Predictions of a model fitted to DFT for possibly hypothetical materials (not calculations).

R-3c Fe2O3(01-12) on P63mc AlN(10-10) by ML-r²SCAN+rVV10 with HSE06 band edges -> valence band lineup (Fe2O3 measured from AlN) 0.0 eV
YCuSnTe3 (P2_1/m), (10-1) slab by ML-r²SCAN+rVV10 -> ionization energy 4.5 eV